ML estimates for materials that may not exist (not simulated directly):

We ran ML-r2SCAN+rVV10 on bilayer NbCrSe5 (remark: this method failed a lab check) and found that its work of separation is 0.411 J/m².